At the ML-r2SCAN+rVV10 level, BaNb₂O₆(010)/ZnO(0001)A shows an interface dipole of 0.16 eV.
According to ML-r2SCAN+rVV10, Ba₃P₁₄(011)/SrTiO₃(100) has an interface dipole of -0.05 eV.